Machine-learning estimates, not calculations

With ML-r2SCAN+rVV10, we obtain for hexagonal YCu5(10-10)/hexagonal Ta2AlC(0001) a work per unit area to separate the interface into two free surfaces of 3.86 J m⁻².